Note: every value here is a machine-learned estimate of the named method's result; none was calculated or measured. Some random noise has been added.

With the ML-predicted HSE06 functional, the complex binding energy (energy cost of separating the pair) for neutral pair from neutral constituents for the Sb–Si complex (SbGe–SiGe) in Ge works out to 0.1 eV.
Property: complex binding energy (energy cost of separating the pair) for neutral defects; system: Zr on Si's site next to interstitial Pt in zinc-blende SiGe (F-43m, an ordered alloy); ML-predicted HSE06 value: about 1.5 eV.
The value we adopt for the ML-predicted HSE06 total binding energy (fully separated minus clustered, neutral charge states throughout) of a vacant site bordered by two In and two Si in substitutional positions in diamond-cubic germanium (Fd-3m) is 2.29 eV.
The capture energy (drop in energy on adding one neutral interstitial to the neutral cluster) for interstitial O attached to a dopant-vacancy complex of composition InV in diamond-cubic germanium, according to ML-predicted HSE06, is about 1.72 eV.
Evaluating the interstitial-to-cluster binding energy for one Cr atom in an interstitial position attached to a vacancy decorated with two Sn on adjacent substitutional sites in germanium (remark: all defects neutral) with ML-predicted HSE06 gives 2.3 eV.
Checked the ML-predicted HSE06 association energy (neutral defects, isolated defects minus complex) for the N-Li pair ($\mathrm{N_{i}}$–$\mathrm{Li_{i}}$) in Si and got 1.6 eV.
In the case of a complex of a silver dopant on a germanium site and a selenium dopant on a germanium site in zincblende SiGe (compositionally ordered alloy), the binding energy (neutral defects, isolated defects minus complex) from ML-predicted HSE06 is 1.2 eV.
Here the incremental interstitial binding energy for an interstitial Co atom held at the vacancy-centred B3V cluster in diamond-cubic germanium (Fd-3m) (remark: all defects neutral) is given by ML-predicted HSE06 as 3.0 eV.
The ML-predicted HSE06 functional places the E_b for neutral defects (positive if bound) for a substitutional Be impurity paired with the W interstitial (Be_Si–W_i) in silicon (Si) at about 2.46 eV.
For Sr on Ge's site next to interstitial Zn in diamond-cubic Ge (Fd-3m), ML-predicted HSE06 gives the binding energy of the complex (energy released on pairing) for neutral pair from neutral constituents as 2.89 eV.
Q: What is the ML-predicted HSE06 overall binding energy for a monovacancy with three Sn and one N substituted in its first shell in diamond-cubic germanium (remark: all defects neutral)? A: 3.76 eV.
Evaluating the E_b for neutral defects (isolated defects minus complex) for a pair made of a B-for-Ge substitution and the W interstitial (B(Ge)–Wᵢ) in zinc-blende GeSi (ordered alloy) with ML-predicted HSE06 gives 1.11 eV.
Going by ML-predicted HSE06, the incremental binding energy (separate cluster and interstitial minus the combined complex, all neutral) for an interstitial Li atom trapped by a dopant-vacancy complex of composition Ge3V in Si should be 1.61 eV.
We consider a vacancy with three Zn and one N on neighbouring lattice sites in elemental silicon, for which the ML-predicted HSE06 full dissociation energy (cost of separating the cluster into a vacancy and individual dopants, all neutral) is 7.13 eV.
As for nitrogen on a lattice site neighboring carbon on a lattice site in diamond cubic silicon (Fd-3m), the binding energy Eb for neutral pair from neutral constituents (positive means attraction) with ML-predicted HSE06 comes out at about 0.81 eV.
The ML-predicted HSE06 number for the pairing energy (positive = bound) for neutral pair from neutral constituents of Ru on Ge's site next to interstitial Cl in diamond-cubic Ge (Fd-3m) is about 0.61 eV.
